Surrogate-model predictions

1. cubic BN, Na on B's site next to interstitial Cl: surrogate HSE06 (remark: shallow levels aren't counted) -1/-3 thermodynamic level (from VBM) 5.4 eV
2. alpha-Al2O3, La on the Al sublattice paired with one B atom in place of a host Al atom at nearest-neighbour distance: ML-estimated HSE06 (remark: shallow levels aren't counted) 0/-2 level, VBM-referenced 7.16 eV
3. cubic diamond (C), Ag_C-As_C complex: ML-HSE06 (remark: shallow levels aren't counted) -1/-2 level relative to the VBM 4.06 eV
4. cubic In2O3, substitutional Mo on the In sublattice paired with a H atom at an interstitial site: ML-HSE06 (remark: shallow levels aren't counted) transition level above valence band (+2/+1) 2.59 eV
5. β-Ga2O3, O on the Ga sublattice as a nearest neighbour of a single Ga vacancy: surrogate HSE06 (remark: shallow levels aren't counted) transition level above valence band (0/-1) 1.64 eV
6. bulk 2H-MoS2, Te on S's site next to interstitial C: ML-predicted HSE06 (remark: shallow levels aren't counted) location of ε(+1/0) above the valence band edge 0.76 eV
7. zinc-blende GaAs, extra C atom between lattice sites and La occupying one Ga site on neighbouring sites: surrogate HSE06 (remark: shallow levels aren't counted) +1/0 level, VBM-referenced 0.27 eV
8. o-HfO2 in Pca21, first-neighbour pair formed by substitutional Y on the Hf site and Cu at an interstitial site: ML-HSE06 (remark: shallow levels aren't counted) ε(-2/-4) − E_V 6 eV
9. tetragonal SrTiO3 in I4/mcm, Ta_Ti-Ti_i complex: estimated HSE06 (remark: shallow levels aren't counted) +5/+4 charge-state transition energy above the VBM 2.85 eV
10. wurtzite GaN, As substituting for Ga paired with a K_i interstitial: ML-predicted HSE06 (remark: shallow levels aren't counted) transition level above valence band (+1/0) 3.18 eV
11. α-quartz SiO2, one P atom in place of a host O atom as a nearest neighbour of a single Ga atom replacing Si: estimated HSE06 (remark: shallow levels aren't counted) 0/-1 level, VBM-referenced 4.29 eV
12. HfZrO4 in Pc, Ta on Zr's site next to W on Hf's site, an ordered alloy: estimated HSE06 (remark: shallow levels aren't counted) thermodynamic charge transition level (-2/-3) from the valence band 4.97 eV